Machine-learning estimates, not calculations

baddeleyite-type hafnia, complex formed by an iron atom occupying a hafnium lattice site and a zirconium atom occupying a hafnium lattice site by ML-predicted HSE06 hybrid DFT -> binding energy (positive if they attract) (Fermi level at the conduction band's bottom) -0.05 eV